Estimated by a model fitted to DFT

Calculations on P6/mmm YSi2(11-20) on Fm-3m NaCl(110) with ML-r²SCAN+rVV10 (remark: this method failed a lab check: work of separation) yield a work of separation of 0.37 J/m².

Calculations on P63/mcm Y5Ge3(10-10) on P-3m1 Ta2C(0001) with ML-r²SCAN+rVV10 yield a work of separation of 3.7 J/m².

With ML-r²SCAN+rVV10, we obtain for the CaTi2O4 (021)/cubic NbN (100) interface a work of separation of 2.66 J/m².

With ML-r²SCAN+rVV10, we obtain for the TiSi2 (021) (Cmcm)/NaYS2 (0001) interface (remark: this method failed a lab check: work of separation) a work of separation of 0.4 J/m².

With ML-r²SCAN+rVV10, we obtain for W (110) bonded to TaN-terminated ε-TaN-structured TaN (0001) (remark: this method has passed no lab check, and failed one on pairs that react) a work of separation of 3.96 J/m².

With ML-r²SCAN+rVV10, we obtain for the HoTe (100)/CoSn (10-10) interface a work of separation of 1.77 J/m².

With ML-r²SCAN+rVV10, we obtain for the VTc (110)/rhombohedral CuAlO2 (01-12) interface (remark: this method failed a lab check: work of separation) a work of separation of 1.76 J/m².

With ML-r²SCAN+rVV10, we obtain for the CaTiO3 (010)/CuScO2 (11-20) interface a work of separation of 1.68 J/m².